Estimated by a model fitted to DFT

Q: What does surrogate r2SCAN+rVV10 give for YCuS2 (001) grown on cadmium bromide (0001) [4H polytype]?
A: The work of separation per unit area is 0.21 J m-2.

Task: estimate the surrogate r2SCAN+rVV10 result for lithium (111) grown on LiPb (11-20).
Answer: work of separation per unit area 1.12 J m-2

Task: estimate the surrogate r2SCAN+rVV10 result for barium orthoplumbate (112) grown on lanthanum fluoride selenide (0001).
Answer: work of separation per unit area 1.67 J m-2

Q: What does surrogate r2SCAN+rVV10 give for Al(001) on N-ended TaN(11−21) (ε-TaN structure) (remark: this method has passed no lab check, and failed one on pairs that react)?
A: The interface separation energy is 2.47 J m-2.

Task: estimate the surrogate r2SCAN+rVV10 result for tin (101) grown on CaCd2As2 (0001) (remark: this method failed a lab check: work of separation).
Answer: work of separation per unit area 0.72 J m-2

Task: estimate the surrogate r2SCAN+rVV10 result for titanium digermanide (111) grown on cubic carbon (111) (remark: this method failed a lab check: work of separation).
Answer: work of separation per unit area 4.26 J m-2

Task: estimate the surrogate r2SCAN+rVV10 result for P6/mmm YSi2(11-20) on R-3m Bi(0001).
Answer: work of separation per unit area 0.65 J m-2

Q: What does surrogate r2SCAN+rVV10 give for Cu2HgSiTe4 (110) grown on niobium iron antimonide (110)?
A: The work of separation per unit area is 1.88 J m-2.

Q: What does surrogate r2SCAN+rVV10 give for strontium stannate (010) grown on silicon disulfide (010)?
A: The work of separation per unit area is 0.37 J m-2.

Q: What does surrogate r2SCAN+rVV10 give for R-3 CaSnO3(0001) on P63/mmc MoTe2(0001)?
A: The work of separation per unit area is 0.35 J m-2.

Q: What does surrogate r2SCAN+rVV10 give for scandium dodecaboride (111) grown on thulium (10-10)?
A: The work of separation per unit area is 4.79 J m-2.

Task: estimate the surrogate r2SCAN+rVV10 result for tantalum diantimonide (10-1) grown on Ta3AlC2 (0001).
Answer: work of separation per unit area 2.46 J m-2

Task: estimate the surrogate r2SCAN+rVV10 result for bcc tungsten (111) grown on Cu2CdSiSe4 (010) (remark: this method failed a lab check: work of separation).
Answer: work of separation per unit area 2.28 J m-2

Task: estimate the surrogate r2SCAN+rVV10 result for scandium arsenide (100) grown on titanium disilicide (111) [Fddd].
Answer: work of separation per unit area 1.04 J m-2

Q: What does surrogate r2SCAN+rVV10 give for Ta2GaC (0001) grown on Na2PtO2 (011) (remark: this method failed a lab check: work of separation)?
A: The work of separation per unit area is 0.85 J m-2.

Q: What does surrogate r2SCAN+rVV10 give for lead iodide (0001) grown on lanthanum bromide (10-10)?
A: The work of separation per unit area is 0.18 J m-2.